Estimates, from a fitted model

# ML-estimated thermal conductivity [W/(m K)]
Co2 O3 Rb1 = 4.59
Ti5P2Pt = 5.8
Ba1 Cs2 Ho2 P2 S10 = 0.74
LaCd0.24Zn0.36Sb2 (P4/nmm) = 8.0
Y1.25Gd0.75CCl2 = 3.25
Hf1 Mn1 Nb1 = 6.6
Tl0.675Si0.075Ag0.2InTe2 = 0.351
Sr4YbB3O10 = 2.58
ordered Mg0.5Zn0.5SiP2 = 13.4
Si0.24Ge0.76S2 = 2.92
Nd1 O3 Yb1 = 3.22
La0.05Y0.95BO3 = 4.63
Au2 Cd1 Lu1 = 37.4
BaTe0.23S0.77 = 3.04
Be2 In2 Se5 = 2.65
B3 Ca4 Er1 S10 = 1.38